Approximate values from a learned model for materials that may not exist (not first-principles results)

Calculations on KRh$_2$Ga (No. 194) with ML-r2SCAN yield a bulk modulus B of 48.0 GPa.

With ML-r2SCAN, we obtain for Mg$_6$U$_6$Al$_3$N$_{16}$ (No. 143) an intrinsic resistivity at 300 K of 120 μΩ-cm.